Surrogate-model predictions

At the ML-r2SCAN+rVV10 level, trigonal SrSb2O6(10-12) covered by cubic RbCl(100) shows an interfacial work of separation of 0.48 J/m^2.
At the ML-r2SCAN+rVV10 level, orthorhombic AlInN2(010) [wurtzite (10-10)] covered by orthorhombic KCuO2(010) shows an interfacial work of separation of 0.53 J/m^2.
According to ML-r2SCAN+rVV10, Cu(111) on LaScO3(001) (orthorhombic perovskite structure) (remark: this method failed a lab check: a work of adhesion's change between two substrates) has an interfacial work of separation of 1.21 J/m^2.
At the ML-r2SCAN+rVV10 level, cubic YZn(110) covered by hexagonal Nb3Se4(10-10) shows an interfacial work of separation of 2.02 J/m^2.
At the ML-r2SCAN+rVV10 level, Pm-3m Sr3BiN(110) on Fm-3m CdF2(110) shows an interfacial work of separation of 1.73 J/m^2.
At the ML-r2SCAN+rVV10 level, 4H-CdBr2(0001) covered by trigonal SrZn2P2(0001) shows an interfacial work of separation of 0.37 J/m^2.
According to ML-r2SCAN+rVV10, hexagonal InGaO3(0001) covered by tetragonal BaMoO4(101) has an interfacial work of separation of 0.37 J/m^2.
According to ML-r2SCAN+rVV10, cubic LaPb3(111) covered by monoclinic TaSe3(10-1) has an interfacial work of separation of 0.51 J/m^2.
According to ML-r2SCAN+rVV10, Im-3m Ta(110) on F-43m LiZnP(110) (remark: this method failed a lab check: work of separation) has an interfacial work of separation of 2.64 J/m^2.
According to ML-r2SCAN+rVV10, P-6m2 ZrTe(10-11) on P63/mcm Hf5Ge3(0001) has an interfacial work of separation of 2.39 J/m^2.
At the ML-r2SCAN+rVV10 level, hexagonal Dy(0001) covered by anti-ThCr2Si2-type La2BiO2(101) shows an interfacial work of separation of 2.02 J/m^2.
At the ML-r2SCAN+rVV10 level, fcc Pb(111) covered by orthorhombic Ag3Sn(001) shows an interfacial work of separation of 1.27 J/m^2.
According to ML-r2SCAN+rVV10, I4/mmm In(101) on Pm-3m Po(100) has an interfacial work of separation of 0.75 J/m^2.
According to ML-r2SCAN+rVV10, Im-3m Cs(110) on P63/mmc Ru(10-11) has an interfacial work of separation of 1.22 J/m^2.
At the ML-r2SCAN+rVV10 level, rhombohedral Ti2O3(11-20) covered by bcc K(110) shows an interfacial work of separation of 0.61 J/m^2.
According to ML-r2SCAN+rVV10, rock-salt MgO(100) covered by cubic NdB6(111) (remark: this method failed a lab check: work of separation) has an interfacial work of separation of 0.66 J/m^2.
At the ML-r2SCAN+rVV10 level, C2/c Nb2O5(111) on P-3m1 MgBr2(0001) shows an interfacial work of separation of 0.25 J/m^2.
At the ML-r2SCAN+rVV10 level, orthorhombic PbCl2(001) covered by anti-Ruddlesden-Popper Ca4P2O(001) shows an interfacial work of separation of 0.61 J/m^2.
At the ML-r2SCAN+rVV10 level, cubic CsCl(110) covered by cubic Ca(100) (remark: this method failed a lab check: work of separation) shows an interfacial work of separation of 0.35 J/m^2.
At the ML-r2SCAN+rVV10 level, SiO2(101) [P41212] covered by cubic LiI(111) shows an interfacial work of separation of 1.45 J/m^2.
According to ML-r2SCAN+rVV10, hexagonal YCu5(0001) covered by tetragonal Hf3Si2(100) has an interfacial work of separation of 3.51 J/m^2.
At the ML-r2SCAN+rVV10 level, tetragonal NbPd3(101) covered by CsCl-type NdZn(100) shows an interfacial work of separation of 3.59 J/m^2.
At the ML-r2SCAN+rVV10 level, CdSb-type ZnAs(100) covered by orthorhombic Ba2ZnSb2(011) shows an interfacial work of separation of 0.84 J/m^2.
At the ML-r2SCAN+rVV10 level, rhombohedral Al2O3(0001) covered by orthorhombic Pd3B(010) (remark: this method failed a lab check: work of separation) shows an interfacial work of separation of 1.48 J/m^2.